Estimated by a model fitted to DFT

compound & symmetry & case & functional & remark & result \\
\hline
wurtzite GaN & - & nearest-neighbor pair of an extra, interstitial iron atom and manganese replacing a gallium atom & ML-estimated HSE06 & - & Fermi-level-dependent binding energy at mid-gap 1.26 eV \\
cubic Y2O3 & Ia-3 & W at an Y site beside a N atom occupying an O site & ML-predicted HSE06 & - & reaction energy gain for N_O(0) + W_Y(+3) → N_O–W_Y(+3) 0.85 eV \\
rock-salt TaC & - & Zn_Ta–V_Ta complex & ML-predicted r2SCAN & - & rate-limiting migration barrier 4.35 eV \\
α-quartz SiO2 & P3221 & Se occupying one O site in the first coordination shell of a single Be atom replacing Si & surrogate HSE06 & shallow levels aren't counted & transition level above valence band (+2/+1) 1.27 eV \\
zinc-blende GaAs & F-43m & one S atom in place of a host As atom with Al substituting for Ga as its nearest neighbour & surrogate HSE06 & - & equilibrium binding energy at the valence band's top 0.07 eV \\
SiC & P63mc & Bi(Si) diffusing via V(Si) in the 0 charge state, 4H & ML-predicted r2SCAN & - & hopping barrier for long-range diffusion 5.26 eV \\
SnO2 & P42/mnm & Mo_i [+6], rutile & estimated HSE06 & - & hopping barrier for long-range diffusion 1.33 eV \\
zinc-blende GaP & F-43m & complex of the Ga vacancy and a Ga vacancy & ML-estimated HSE06 & shallow levels aren't counted & -2/-3 level relative to the VBM 1.35 eV \\
hafnon, HfSiO4 & - & interstitial Ga atom carrying total charge -1 & estimated r2SCAN & - & long-range migration barrier 0.51 eV \\
Hf0.5Zr0.5O2 in hafnia's polar orthorhombic form, with Hf and Zr in alternate (001) planes & - & nearest-neighbour configuration of interstitial Cu and P occupying one O site & ML-estimated HSE06 & shallow levels aren't counted & transition level for +8/+7 relative to the VBM 1.17 eV \\
rock-salt MgO & - & single N atom replacing O as a nearest neighbour of interstitial C & ML-HSE06 & shallow levels aren't counted & energy of the +3/+1 transition above the valence band top 2 eV \\
wurtzite AlN & - & Fe on Al's site next to Ge on Al's site & estimated HSE06 & shallow levels aren't counted & E(0/-2) − E_VBM 5.11 eV \\
polar orthorhombic HfO2 & - & potassium in place of one hafnium atom paired with a cobalt interstitial & estimated HSE06 & - & neutral-state association energy 6.55 eV \\
α-Al2O3 & - & complex of Sn replacing an Al atom and a Co atom at an interstitial site & ML-estimated HSE06 & shallow levels aren't counted & E(0/-1) − E_VBM 6.89 eV \\
diamond cubic Si & - & nearest-neighbor pair of a Ni_i interstitial and a palladium atom occupying a silicon site & ML-predicted HSE06 & - & reaction energy gain for Pd_Si(-1) + Ni_i(0) → Pd_Si–Ni_i(-1) 0.53 eV \\
rhombohedral LiTaO3 & - & S interstitial with charge +2 & ML-predicted r2SCAN & - & migration barrier 1.36 eV \\
MoS2 & P63/mmc & O interstitial carrying total charge 0, bulk 2H & ML-estimated r2SCAN & - & migration barrier 1.32 eV \\
zinc-blende BAs & - & nearest-neighbour pair of an interstitial Co atom and substitutional Zn on the B site & estimated HSE06 & - & binding energy (positive if they attract) (Zn_B(-1) + Co_i(+1) → Zn_B–Co_i(0)) 0.77 eV \\
C-type Sc2O3 & - & substitutional Cu on the Sc site paired with Ti on the Sc sublattice at nearest-neighbour distance & ML-estimated HSE06 & shallow levels aren't counted & transition level above valence band (+2/+1) 0.38 eV \\
bixbyite In2O3 & - & Mo interstitial with charge +3 & ML-r2SCAN & - & migration energy 1.76 eV \\
quartz-type GeO2 & - & complex of N in place of one O atom and a F atom at an interstitial site & surrogate HSE06 & shallow levels aren't counted & +3/+2 level below the conduction band minimum 5.02 eV \\
monoclinic ZrO2 & - & Zr vacancy beside Lu substituting for Zr & surrogate HSE06 & shallow levels aren't counted & position of the -1/-3 level above the VBM 2.16 eV \\
β-Ga2O3 & - & 1NN complex of Y on the Ga sublattice with a single Te atom replacing O & surrogate HSE06 & - & binding energy (positive if they attract) (Te_O(+4) + Y_Ga(0) + h⁺ → Te_O–Y_Ga(+5)) 0.65 eV \\
litharge-type SnO & - & -2 state of Ge interstitial & estimated r2SCAN & - & migration enthalpy 0.95 eV \\